Surrogate-model predictions for real and hypothetical materials (not simulated directly).

With ML-r²SCAN+rVV10 with HSE06 band edges, we obtain for ML antimonene supported on TaN(100) (remark: this method failed a lab check) an electron barrier of 0.77 eV. Calculations on the (001) surface of CaY4MgO8 (I4/m) (from the bulk band edges) with ML-DFT (r2SCAN) yield an ionization potential of 5.26 eV. Calculations on a (110) slab of Ir2K4O9Tc (#20) with ML-DFT (r2SCAN) yield a surface energy of 0.53 J/m2. Calculations on La2Pd5Zn5 (#47) with ML-DFT (r2SCAN) yield a plasma frequency of 4.60 eV. With an ML model of the study of a defect (r²SCAN, against HSE06's band edges), we obtain for the aluminum interstitial in CdCu2S2Se2Sn (#5) (remark: further charges may be stable) a defect's formation energy in mid-gap, under the growth that favours it of 3.02 eV. With ML-r²SCAN+rVV10, we obtain for ML PtS2 supported on PdTe2 a unrelaxed work of separation of 0.27 J/m². Calculations on SrAl2(SeO3)4 (P-1) with ML-DFT (r2SCAN) yield an electron effective mass of 3.2 m_e. Calculations on SrPt4P6 (C2/c) with ML-DFT (r2SCAN) yield an electronic permittivity by r2SCAN of 16.8. Calculations on Pa-3 RuS2(100) on Pnnm FeSe2(001) with ML-r²SCAN+rVV10 (remark: this method failed a lab check) yield a work of separation of 1.45 J/m². With ML-r²SCAN+rVV10, we obtain for glassy Y0.54Hf0.3Si0.16O1.73 (remark: a learned potential made the glass) a Young's modulus of 117 GPa. With ML-DFT (r2SCAN), we obtain for a neutral vacancy on the nitrogen sublattice in CuN8Zn3Zr4 (#8) (N-rich conditions) a formation energy of -0.23 eV. With an ML model of the study of adsorption in HSE06 (starting from r²SCAN's structures), we obtain for a (100) slab of Co2Ge3In8 (#61) an adsorption energy of NH3 by HSE06 of -0.56 eV. Calculations on CoFrK4NaO11Ta3 (#2) (temperature: 300) with ML-DFT (r2SCAN) yield a mean lattice thermal conductivity with one isotope of each element at 300 K by the Boltzmann equation in r2SCAN of 1.00 W/(m K). With ML-r²SCAN+rVV10, we obtain for a (111) slab of ordered BaSn0.5Ge0.5Sb2S6 (#15) (from the bulk band edges) an ionization potential of 5.49 eV. With ML-r²SCAN+rVV10, we obtain for uranium nitride (#166) a plasma frequency of 3.40 eV. Calculations on amorphous Sn83In10P7 oxide with ML-r²SCAN+rVV10 (remark: a learned potential made the glass) yield a formation energy of -1.79 eV/atom. Calculations on the (111) surface of URu2Si2 (Fddd) with ML-DFT (r2SCAN) yield a work function of 3.65 eV. With ML-r²SCAN+rVV10, we obtain for rubidium hexachlorotitanate (#225) (T/K = 300) an isotopically pure lattice thermal conductivity of 0.76 W/(m K). Calculations on Ga27AsN26 (I-4m2) with ML-DFT (r2SCAN) yield a shear modulus of 107 GPa. With ML-r²SCAN+rVV10, we obtain for C8H18F6O6P2S2 (#166) an electron effective mass of 3.8 m_e. With ML-r²SCAN with hybrid band edges, we obtain for a-Be0.8Si0.2O1.2 deposited on 4H-SiC (remark: a learned potential made the glass; this method failed a lab check) an electron barrier of 2.21 eV. With ML-DFT (r2SCAN), we obtain for a (001) slab of CuNb6O16 (#38) a surface energy of 0.87 J/m2. With ML-DFT (r2SCAN), we obtain for a-ZrO2 covered by crystalline NbYC2 (remark: a learned potential made the glass; this method failed a lab check) an effective work function of 3.79 eV. Calculations on NaLaIrH6 (F-43m) with ML-hybrid DFT (HSE06) yield a predicted band gap of 0.00 eV. Calculations on the silver self-interstitial in AgSTl (#127) (at the chemical potential limit most favorable to the defect) with ML-r²SCAN+rVV10 with HSE06 band edges (remark: further charges may be stable) yield a formation energy with Fermi level in mid gap of 0.72 eV. With ML-hybrid DFT (HSE06), we obtain for As3Ga5Se3 (#25) a predicted band gap of 1.33 eV. Calculations on glassy HfAlOxNy (Hf:Al = 83:17, O:N = 50:50) with ML-r²SCAN with HSE06's shift (remark: a learned potential made the glass; this method failed a lab check) yield a predicted Tauc gap of 3.33 eV. Calculations on beta-yttrium fluorosulfide with ML-DFT (r2SCAN) yield an electronic permittivity of 4.52. With ML-DFT (r2SCAN), we obtain for a dilute Ir impurity in ruthenium (#194) a heat of solution from its element of -0.06 eV. Calculations on ordered K2.25Rb0.75Ag3As2 (#176) with ML-r²SCAN+rVV10 yield a formation energy of -0.36 eV/atom. Calculations on a dilute Ge impurity in α-tantalum with ML-DFT (r2SCAN) yield a heat of solution from its element of -0.56 eV. Calculations on a (001) slab of CaF4La2S2 (#139) with ML-DFT (r2SCAN) yield an ionization potential of 6.68 eV.